Approximate values from a learned model for real and hypothetical materials (not calculations):

According to ML-r²SCAN+rVV10, KPb2Br5 in I4/mcm has a stiffness matrix element C12 of 18 GPa. At the ML-r²SCAN+U level, Cd2ScTeS6 in C2/m shows a stiffness matrix element C12 of 38 GPa. At the ML-r²SCAN+rVV10 level, Ba4SeS3 in Cmmm shows a stiffness matrix element C12 of 20 GPa. At the ML-DFT-r2SCAN level, La6SeO12 in Cm shows a stiffness matrix element C12 of 93 GPa.